Properties predicted by machine learning for possibly hypothetical materials (not calculations).

With ML-r²SCAN, we obtain for BaCaAl4O8 in Imm2 (remark: without LO-TO splitting) an ω_max(Γ) of 908 cm⁻¹.
Calculations on AgPH2Se4 in P1 with ML-r²SCAN (remark: without LO-TO splitting) yield an ω_max(Γ) of 1842 cm⁻¹.
Calculations on NaBiS2 in Ccc2 with ML-r²SCAN (remark: without LO-TO splitting) yield an ω_max(Γ) of 260 cm⁻¹.
Calculations on SrCa3Mn2O8 in P4mm with ML-r²SCAN+U (remark: without LO-TO splitting) yield an ω_max(Γ) of 714 cm⁻¹.
Calculations on Ac2NHTe in I-4m2 with ML-r²SCAN (remark: without LO-TO splitting) yield an ω_max(Γ) of 878 cm⁻¹.
Calculations on Mo4MnZnO8 in F-43m with ML-r²SCAN+U (remark: without LO-TO splitting) yield an ω_max(Γ) of 643 cm⁻¹.
With ML-r²SCAN+rVV10, we obtain for Mo5As6N4O40 in P-1 (remark: without LO-TO splitting) an ω_max(Γ) of 1388 cm⁻¹.
Calculations on Pb2Nb5Te2 in I4/mmm with ML-r²SCAN (remark: without LO-TO splitting) yield an ω_max(Γ) of 245 cm⁻¹.
Calculations on CaSb2Te4 in R-3m with ML-r²SCAN+rVV10 (remark: without LO-TO splitting) yield an ω_max(Γ) of 207 cm⁻¹.
With ML-r²SCAN, we obtain for RbIO3 in R3m (remark: without LO-TO splitting) an ω_max(Γ) of 760 cm⁻¹.
Calculations on C9H11ClN2O in P-1 with ML-r²SCAN+rVV10 (remark: without LO-TO splitting) yield an ω_max(Γ) of 3309 cm⁻¹.
Calculations on ordered Mg2Sn0.75Si0.25 in Pm-3m with ML-r²SCAN (remark: without LO-TO splitting) yield an ω_max(Γ) of 284 cm⁻¹.
Calculations on BaBeSiO4 in P63 with ML-r²SCAN (remark: without LO-TO splitting) yield an ω_max(Γ) of 1046 cm⁻¹.
Calculations on KN2Sb in Fm-3m with ML-r²SCAN+rVV10 (remark: without LO-TO splitting) yield an ω_max(Γ) of 829 cm⁻¹.
With ML-r²SCANh, we obtain for Cu2MgSiSe2Fe2 in C2 (remark: without LO-TO splitting) an ω_max(Γ) of 394 cm⁻¹.
With ML-r²SCAN+rVV10, we obtain for C8H7N3S2 in P2_12_12_1 (remark: without LO-TO splitting) an ω_max(Γ) of 3264 cm⁻¹.
Calculations on Pt3Dy2Si5 in Ibam with ML-r²SCAN (remark: without LO-TO splitting) yield an ω_max(Γ) of 439 cm⁻¹.
Calculations on K2W2O7 (potassium ditungstate) in Ima2 with ML-r²SCAN (remark: without LO-TO splitting) yield an ω_max(Γ) of 957 cm⁻¹.
Calculations on Rh2Sn5Ir6 in P-62m with ML-r²SCAN (remark: without LO-TO splitting) yield an ω_max(Γ) of 239 cm⁻¹.
With ML-r²SCAN+U, we obtain for MnZnBaF6 in P312 (remark: without LO-TO splitting) an ω_max(Γ) of 429 cm⁻¹.
Calculations on GaTiSr2Te5 in Cmc2_1 with ML-r²SCAN+rVV10 (remark: without LO-TO splitting) yield an ω_max(Γ) of 256 cm⁻¹.
Calculations on Si7O4N6 in Cmc2_1 with ML-r²SCAN (remark: without LO-TO splitting) yield an ω_max(Γ) of 1162 cm⁻¹.
With ML-r²SCAN, we obtain for CsAsTa2O8 in P-3 (remark: without LO-TO splitting) an ω_max(Γ) of 953 cm⁻¹.
Calculations on RuZnBa3O6 in C2/c with ML-r²SCAN+U (remark: without LO-TO splitting) yield an ω_max(Γ) of 619 cm⁻¹.
With ML-r²SCAN, we obtain for AlRuNb in P4_1 (remark: without LO-TO splitting) an ω_max(Γ) of 393 cm⁻¹.
Calculations on CoMnCa4Si4O14 in P-1 with ML-HSEsol (remark: without LO-TO splitting) yield an ω_max(Γ) of 1076 cm⁻¹.
With ML-r²SCAN, we obtain for Rb2Pt3NpO12 in R-3m (remark: without LO-TO splitting) an ω_max(Γ) of 745 cm⁻¹.
With ML-r²SCAN, we obtain for Fe2SrGe2 in C2/m (remark: without LO-TO splitting) an ω_max(Γ) of 267 cm⁻¹.
Calculations on Tl4Nb2TbCsS13 in C2/c with ML-r²SCAN+rVV10 (remark: without LO-TO splitting) yield an ω_max(Γ) of 464 cm⁻¹.
Calculations on SnNa2Rb3P3Se12 in P-1 with ML-r²SCAN+rVV10 (remark: without LO-TO splitting) yield an ω_max(Γ) of 462 cm⁻¹.
Calculations on Ti2CdLa2CaO9 in P2_1/c with ML-HSE (remark: without LO-TO splitting) yield an ω_max(Γ) of 776 cm⁻¹.
Calculations on BeGe2P2 in C2 with ML-r²SCAN+rVV10 (remark: without LO-TO splitting) yield an ω_max(Γ) of 572 cm⁻¹.